Machine-learning estimates for known or invented materials (not simulated directly).

| Compound | Symmetry | Functional | Result |
|---|---|---|---|
| Br9Cs3W2 | P21/c, #14 | ML-r2SCAN+rVV10 shifted to the HSE06 gap | birefringence at long wavelengths 0.03 |
| CaSb | Cmcm | ML-r2SCAN meta-GGA | vibrational free energy (200 K) -8 meV/atom |
| AlIrNiRuTi6 | Pmmm, #47 | ML-r2SCAN meta-GGA | daylight through a 10 nm film 19 % |
| Rh6Ti5V | Immm, #71 | ML-r2SCAN meta-GGA | density 8.6 g/cm³ |